compound, symmetry, functional, product of resistivity and electron mean free path along the most favourable axis [×10⁻¹⁶ Ω m²]
Zr3Ir2AuAl3, P-62m, ML-r2SCAN, 9.4